Q: What does ML-HSE06+D3 give for SnGe₄SeS₄ [R3m, no. 160]?
A: The estimated VBM–CBM gap is 0.89 eV.

Q: What does ML-r²SCAN+rVV10 with HSE06 band edges give for 1L-Bi₂Te₃ in contact with NiTe₂ (remark: this method failed a lab check)?
A: The n-type barrier height is -0.44 eV.